Estimated by a model fitted to DFT

Within surrogate HSE06, substitutional zirconium on the tungsten sublattice beside a N_Se substitution in bulk 2H-WSe2 is found to have a binding energy (Fermi level at the conduction band's bottom) of -0.69 eV. Within estimated HSE06, a complex of the Si vacancy and the Fe_i defect at nearest-neighbour separation in silicon is found to have a binding energy of the pair in charge state 0 of 2.1 eV. The Hf_Ga-Se_P pair in zinc-blende GaP was studied in ML-HSE06, where its association energy for Hf_Ga(+1) + Se_P(+1) → Hf_Ga–Se_P(+2) equals -0.43 eV. Within ML-estimated HSE06, the 1NN complex of P on the Ti sublattice with Nb on the Ti sublattice in anatase TiO2 is found to have an energy lowering upon pairing, Nb_Ti(+1) + P_Ti(+1) → Nb_Ti–P_Ti(+2) of 0.06 eV. Within ML-predicted HSE06, the Al-on-Sc substitution paired with Ti substituting for Sc at nearest-neighbour distance in bixbyite Sc2O3 is found to have a fixed-charge binding energy (q = +2) of -0.07 eV. Within ML-predicted HSE06, the 1NN complex of a single O vacancy with the Cu_i defect in zircon, ZrSiO4 is found to have a E_B (neutral) of 1.97 eV. A vacancy of O next to interstitial N in monoclinic HfO2 was studied in ML-estimated HSE06, where its binding energy (attraction positive) for v_O(+2) + N_i(+3) → v_O–N_i(+5) equals -0.52 eV. Within ML-estimated HSE06, S on C's site next to interstitial Cu in β-SiC is found to have a pair binding energy (S_C(+2) + Cu_i(-1) → S_C–Cu_i(+1)) of 1.27 eV. A nearest-neighbor pair of Te substituting for O and substitutional Se on the O sublattice in bixbyite Y2O3 was studied in ML-HSE06, where its neutral-state association energy equals 0.53 eV. Within ML-predicted HSE06, a N interstitial beside a Ge atom occupying an Al site in alpha-Al2O3 [R-3c] is found to have an association energy for Ge_Al(+1) + N_i(-1) → Ge_Al–N_i(0) of 0.86 eV. Within surrogate HSE06, substitutional Na on the Si site paired with one Li atom in an interstitial position at nearest-neighbour distance in α-quartz SiO2 is found to have a pair binding energy at total charge -2 of 3.35 eV. A vacant silicon site beside an Al_Ge substitution in SiGe, ordered as zinc blende (the real alloy is random) was studied in ML-estimated HSE06, where its binding energy (positive if they attract) (Al_Ge(-1) + v_Si(-1) → Al_Ge–v_Si(-2)) equals 0.34 eV. Within surrogate HSE06, Ba on the Zr sublattice as a nearest neighbour of one In atom in place of a host Zr atom in baddeleyite (ZrO2) is found to have a neutral-state association energy of 1.06 eV. Within ML-HSE06, a complex of phosphorus in place of one aluminum atom and a Mn_i interstitial in wurtzite AlN [P63mc] is found to have a binding energy (positive if they attract) (P_Al(+2) + Mn_i(+2) → P_Al–Mn_i(+4)) of -1.63 eV. The B_Hf-Mg_Hf pair in HfZrO4 [Pc] (an ordered alloy) was studied in surrogate HSE06, where its binding energy for all-neutral constituents equals 1.63 eV. A nearest-neighbor pair of a Co atom at an interstitial site and substitutional F on the O sublattice in alpha-SnO was studied in ML-predicted HSE06, where its charge-conserving binding energy for F_O(+1) + Co_i(+2) → F_O–Co_i(+3) equals -0.49 eV. The Cd_Ga-Ga_O complex in InGaZnO4 [P2/m] (an ordered alloy) was studied in ML-HSE06, where its binding energy (positive if they attract) (Cd_Ga(-1) + Ga_O(+1) → Cd_Ga–Ga_O(0)) equals 0.9 eV. Within surrogate HSE06, a complex of N on the O site and a C interstitial in rock-salt MgO is found to have a fixed-charge binding energy for N_O(-1) + C_i(-1) → N_O–C_i(-2) of -0.05 eV. Within ML-predicted HSE06, Cu at an interstitial site and Sc at a site normally held by Ge on neighbouring sites in rutile GeO2 is found to have a pair binding energy at total charge +2 of 1.16 eV. The Sc_Ca-Mn_i complex in fluorite CaF2 was studied in ML-estimated HSE06, where its binding energy in the neutral charge state equals 1.1 eV. Fe on In's site next to interstitial Li in In0.5Ga0.5As, with In and Ga in alternate (001) planes (the real alloy is mostly random) was studied in estimated HSE06, where its neutral complex dissociation energy equals 0.71 eV. Within ML-HSE06, F on O's site next to interstitial Be in zincite (ZnO) is found to have a binding energy for E_F pinned at mid-gap of -1.1 eV. The As_In-Ta_In pair in zinc-blende InP was studied in ML-HSE06, where its binding energy (positive if they attract) (As_In(0) + Ta_In(+2) → As_In–Ta_In(+2)) equals 0.34 eV. Within estimated HSE06, the S-on-N substitution and the Y_B substitutional defect side by side in c-BN is found to have a fixed-charge binding energy (q = +1) of -0.18 eV.